ML estimates for possibly hypothetical materials (not simulated directly):

When VCu₇Ni₂₄Ge₈ [Cmcm] is calculated with ML-r2SCAN, the reflectivity at 450 nm is 52.7 %.

When KZn(HfS₃)F [P-6c2] is calculated with ML-r2SCAN, the phonon contribution to the Helmholtz free energy (T = 298 K) is -14 meV per atom.

When C19H16N2 [P-1] is calculated with ML-r2SCAN+rVV10 and r2SCAN, the average ħω_LO is 45.0 meV.

When Rb₂Au₅In₈ [C2] is calculated with ML-r2SCAN, the volume is 26.6 Å3/atom.